Approximate values: calculated results with some random noise added.

The short answer is that the approximate r2SCAN free energy of segregation to grain boundaries for C in W at 700 K is -2.56 eV.
The table lists the approximate r2SCAN+rVV10 with HSE06 band edges hole barrier from the lower sheet into the upper for a PtTeSe/WS2 van der Waals heterostructure (remark: this method failed a lab check: barrier for holes) as about -0.69 eV.
For a system consisting of an InSe/SnS van der Waals heterostructure, the approximate r2SCAN+rVV10 with HSE06 band edges electron barrier from the lower sheet into the upper is about -1.1 eV.
As for vacancy-assisted diffusion of substitutional Pd on Au sites in Au (gold), the vacancy formation energy with approximate r2SCAN comes out at 0.23 eV.
What does approximate HSE06 give for the energy relative to the main interface site (as an interstitial, in the interior of GaAs) of H_i at the Al0.25Ga0.75As/GaAs(001) heterointerface (1.56×10¹⁴ atoms/cm²)? 0.03 eV.
The predicted segregation energy per defect for a Σ3(111) grain boundary in Mo with S in hole 1, using approximate r2SCAN (Ansatz, on a learned potential's structure, mesh ang: 24), is -2.3 eV.
For reference, the approximate r2SCAN+rVV10 work of separation for the AlTi4N3 (0001) [P6_3/mmc]/LaInO3 (110) [Pnma] interface (remark: this method failed a lab check: work of separation) is about 3.56 J/m².
At the approximate HSE06 (Ansatz, unrelaxed) level, the shift of the electron barrier for As for Si in plane 4 (site 6, with 4 Si as neighbours) at a contact of amorphous Ti0.50Si0.50 on Si, wide sample 6 is about -0.4 eV.
The unrelaxed work of separation for largely disordered BeMo on amorphous HfO2 with 4.5 O/nm² between them (remark: a learned potential made the glass), according to approximate r2SCAN, is 2.3 J/m².
The value we adopt for the approximate r2SCAN top of the highest hop in which the guest moves of vacancy-assisted diffusion of substitutional Ge on Si sites in 4H-silicon carbide (-2 charge state, unpaired electrons: 2) is about 2.74 eV.
The approximate HSE06 data give the metastable transition level below conduction band (0/-1) for Zn_In-N_O in bixbyite indium(III) oxide (Ia-3, no. 206) as 0.75 eV.
For reference, the approximate HSE06 with spin–orbit coupling hole barrier from the first layer into the second for In0.25Al0.75As0.3125P0.6875/GaAs, coherently strained to (001)-oriented GaAs is -0.86 eV.
With approximate r2SCAN, the top of the highest hop in which the guest moves for vacancy-assisted diffusion of substitutional Ni on Be sites in wurtzite beryllia (-2 charge state, unpaired electrons: 2) is about 0.69 eV.
